Machine-learning estimates for real and hypothetical materials (not calculations).

1. C₆H₁₈Cl₂N₂O₂Zn in P2₁, monoclinic: ML-r2SCAN+rVV10 c-axis hole mass mh,c 8.1 m_0
2. LaYCoAlO₆ in P2₁, monoclinic: ML-r2SCAN+U c-axis hole mass mh,c 6.5 m_0
3. La₂AgInSe₅ in Cmc2₁, orthorhombic: ML-r2SCAN+rVV10 c-axis hole mass mh,c 1.55 m_0
4. Sm₂UO₆ in C2/c, monoclinic: ML-r2SCAN c-axis hole mass mh,c 1.69 m_0
5. BaSr₂AsP in I4mm, tetragonal: ML-r2SCAN c-axis hole mass mh,c 0.60 m_0
6. Ra₂BiF₈ in Imm2, orthorhombic: ML-r2SCAN c-axis hole mass mh,c 7.6 m_0
7. Sr₃BN₂Cl₃ in R32, rhombohedral: ML-r2SCAN+rVV10 c-axis hole mass mh,c 12.2 m_0
8. Cd3O2(SO4) in P3121: ML-r2SCAN+rVV10 c-axis hole mass mh,c 2.78 m_0
9. ordered SrTe₀.₈S₀.₂ in I4/mmm, tetragonal: ML-r2SCAN+rVV10 c-axis hole mass mh,c 1.89 m_0
10. ordered Cs₀.₈K₀.₂Cl in Immm, orthorhombic: ML-r2SCAN+rVV10 c-axis hole mass mh,c 6.7 m_0
11. Ga2SbSn in I-42d: ML-r2SCAN+rVV10 c-axis hole mass mh,c 0.46 m_0
12. K₂GdScS₄ in P3̄m1, trigonal: ML-r2SCAN+rVV10 c-axis hole mass mh,c 8.0 m_0
13. LiTa₂Ga₃Cu₂O₁₂ in C2/c, monoclinic: ML-r2SCAN c-axis hole mass mh,c 8.4 m_0
14. RbBiBe2H8 in P21: ML-r2SCAN c-axis hole mass mh,c 1.78 m_0
15. NdN₅O₁₄ in Pmna, orthorhombic: ML-r2SCAN c-axis hole mass mh,c 14.2 m_0
16. HfTa9Te2Se3Br18 in Imma: ML-r2SCAN+rVV10 c-axis hole mass mh,c 4.0 m_0
17. Au₆H₈N₆ in C2/c, monoclinic: ML-r2SCAN+rVV10 c-axis hole mass mh,c 0.31 m_0
18. SrNb₂O₃(PO₄)₂ in R3̄m, rhombohedral: ML-r2SCAN c-axis hole mass mh,c 5.1 m_0
19. SnMo₃₁S₆₄ in P6̄m2, hexagonal: ML-r2SCAN+rVV10 c-axis hole mass mh,c 4.7 m_0
20. Li2MnCl4 in I-42m: ML-r2SCAN+U+rVV10 c-axis hole mass mh,c 4.9 m_0
21. MnSn2S3 in Pnma: ML-r2SCAN+rVV10 c-axis hole mass mh,c 1.22 m_0
22. CsBeScS₃ in Cmcm, orthorhombic: ML-r2SCAN c-axis hole mass mh,c 2.13 m_0
23. Mn₃ZrO₈ in P6₃mc, hexagonal: ML-r2SCAN+U c-axis hole mass mh,c 8.1 m_0
24. TlLiNpO₃ in Cmcm, orthorhombic: ML-r2SCAN c-axis hole mass mh,c 8.9 m_0